These calculated values have been blurred a little, so none is exact

Within approximate r2SCAN, Sn_i(0) in monoclinic ZrO2 is found to have a kinetic barrier to long-range diffusion (along [1 0 1]) of 1.95 eV.
The 1NN complex of O at an interstitial site with an interstitial O atom in hexagonal La2O3 (P-3m1) was studied in approximate HSE06, where its ε(+2/0) above the valence band maximum equals 1.14 eV.
The nearest-neighbour pair of Mg occupying one Sc site and substitutional Al on the Sc site in C-type Sc2O3 was studied in approximate HSE06, where its binding energy in the neutral charge state equals 0.09 eV.
Within approximate HSE06, Pt replacing a Si atom paired with a Si_i interstitial in Si-I (remark: Pt_Si–Si_i(+1) has rearranged away from the named sites; Pt_Si–Si_i(0) has rearranged away from the named sites) is found to have a +1/0 level relative to the VBM of -0.03 eV.
An extra H atom between lattice sites next to Cl substituting for Te in zinc-blende CdTe (F-43m) was studied in approximate HSE06, where its fixed-charge binding energy (q = 0) equals 1.05 eV.
Migration of interstitial Si in Al2O3 (R-3c) (corundum, charge +4) was studied in approximate HSE06 (remark: r2SCAN's barrier changed by +0.51 eV from the smaller supercell to the larger, so it may not be converged in the cell's size), where its diffusion barrier (in all three dimensions) equals 3.43 eV.
The O vacancy beside La in place of one Zr atom in HfZrO4 (Pc) (an ordered alloy) was studied in approximate HSE06 (remark: the host may rearrange around La_Zr(+2)), where its Fermi-level-dependent binding energy at the host's own trapped hole's level equals 0.15 eV.
Lu on Hf's site next to interstitial Cu in monoclinic HfO2 was studied in approximate HSE06, where its binding energy (positive if they attract) (between neutral defects) equals 5.83 eV.
Within approximate HSE06, the nearest-neighbour configuration of interstitial H and a single H interstitial in rutile SnO2 (P42/mnm) is found to have a stabilization energy of the pair in H_i(+1) + H_i(+1) → H_i–H_i(+2) of -0.08 eV.
Within approximate HSE06, a vanadium-on-silicon substitution paired with a magnesium-on-silicon substitution in 4H-silicon carbide is found to have a (0/-1) thermodynamic transition level above the valence band edge of 0.54 eV.
A single F atom replacing O immediately neighbouring a vacancy on the Ti sublattice in anatase TiO2 was studied in approximate HSE06 (remark: the host may rearrange around F_O–v_Ti(+2); the host may rearrange around F_O–v_Ti(+1)), where its +2/+1 thermodynamic level below the CBM equals 2.86 eV.
Within approximate HSE06, a missing In atom beside Be on the Ga site in CuAu-I ordered InGaAs2 (P-4m2) (an ordered alloy) (remark: Be_Ga–v_In(-3) can rearrange into a lower defect; Be_Ga–v_In can rearrange into a lower defect; at or just beyond a band edge in HSE06) is found to have a transition level for -2/-3 relative to the VBM of 0.81 eV.
Within approximate HSE06, substitutional Sn on the C site and Al substituting for C on neighbouring sites in diamond (C) is found to have an energy of the +1/0 transition below the conduction band bottom of 2.31 eV.
C on Si's site next to interstitial H in quartz (SiO2) (P3221) was studied in approximate HSE06, where its binding energy (Fermi level at the valence band's top) equals 0.42 eV.
Li_Zn–V_Zn pair with charge -3 in zinc-blende ZnS was studied in approximate HSE06 (remark: The guest and the vacancy have formal charges of one sign, so they may repel, and be kept together only by the definition), where its hopping barrier for long-range diffusion (in all three dimensions) equals 1.71 eV.
Within approximate HSE06, C on the B sublattice and N at a site normally held by B side by side in h-BN (P63/mmc) (remark: some electrons of C_B–N_B(-2) may be the host's own; the host may rearrange around N_B(-1)) is found to have a pair binding energy (C_B(-1) + N_B(-1) → C_B–N_B(-2)) of 2.19 eV.